indium scandium oxide (InSc3O5) [Cmcm], (130) surface
functional: ML-r2SCAN
E_surf: 0.83 J m⁻²